Estimated by a model fitted to DFT

We ran ML-estimated r²SCAN+rVV10 on a film of AuBr(001) on Ca<sub>4</sub>Al<sub>6</sub>O<sub>13</sub>(100) and found that its separation work is 0.29 J m⁻².
When a film of Na<sub>2</sub>Se(111) on Ta<sub>2</sub>O<sub>5</sub>(100) is calculated with ML-estimated r²SCAN+rVV10, the separation work is 0.47 J m⁻².